Estimated by a model fitted to DFT

Compound & System & Theory & Remark & CBM-referenced depth of ε(+1/0) [eV] \\
\hline
4H-SiC & one B atom in place of a host C atom as a nearest neighbour of Ge on the C sublattice & ML-estimated HSE06 & shallow levels aren't counted & 2.36 \\